# Estimates from a network trained on simulations

When the GaAs/In$_{0.3125}$Al$_{0.6875}$As$_{0.25}$P$_{0.75}$ heterojunction, strained to InP (001) is calculated with ML-HSE06 with spin–orbit coupling (remark: this method failed a lab check), the electron barrier from the first layer into the second is 0.34 eV.
When In0.625Ga0.375As0.5625P0.4375/GaP0.25Sb0.75 on InP(001) is calculated with ML-HSE06 with spin–orbit coupling (remark: this method failed a lab check), the electron barrier from the first layer into the second is 0.59 eV.
We ran ML-HSE06 with spin–orbit coupling on the SiGe (Ge content 40.625%)/SiGe (Ge content 3.125%) heterojunction, strained to Si$_{0.25}$Ge$_{0.75}$ (001) (remark: this method failed a lab check) and found that its electron barrier from the first layer into the second is -0.33 eV.
When AlAs/In0.25Al0.75As0.8125Sb0.1875 on In0.75Al0.25As(001) is calculated with ML-HSE06 with spin–orbit coupling (remark: this method failed a lab check), the electron barrier from the first layer into the second is 0.23 eV.